Ba8Co6SnWO21 (Cm, No. 8) by ML-DFT (r2SCAN) => calculated density 6.46 g/cm3
Cu2CdGeTeSe3 (Cm, No. 8) by ML-r²SCAN+rVV10 => ε″ (interband, 3 eV) 5.62
PdTi6W2 (C2/m) by ML-DFT (r2SCAN) => elastic tensor component C44 60.0 GPa
Cd2Nb2O7 (R-3m) by ML-r²SCAN shifted to the HSE06 gap => Abbe number 22.1
La6ScIn (P4/mmm, No. 123) by ML-DFT (r2SCAN) => Fermi-surface rms average of vF 2.60 ×10⁵ m/s
Rh8PdZnMg6 (Pmmm, No. 47) by ML-DFT (r2SCAN) => ε″ (interband, 3 eV) 10.3
LiMg4Ru2H13 (P6_3/mmc, No. 194) by ML-r²SCAN + spin-orbit coupling => Eg (r2SCAN+SOC) 3.53 eV
N16H12O5S (P-1, No. 2) by ML-DFT (r2SCAN) => r2SCAN Eg w/o SOC 3.43 eV
Hf2ZrCo12Pt3 (P6/mmm, No. 191) by ML-DFT (r2SCAN) => net magnetization 0.935 T
Sr8Ti2Zn2RhW4 (Fmmm, No. 69) by ML-DFT (r2SCAN) (remark: probably metallic, and in good metals electrons carry most of the heat) => minimum lattice contribution to the thermal conductivity 0.387 W/(m·K)
Ba2Sr2Cu4As3P (P-3m1) by ML-DFT (r2SCAN) => luminous transmittance T_lum for a 10 nm thin film 32.9 %
Rb2B2Y2O7 (Pnn2, No. 34) by ML-r²SCAN shifted to the HSE06 gap => RI at 589 nm 1.71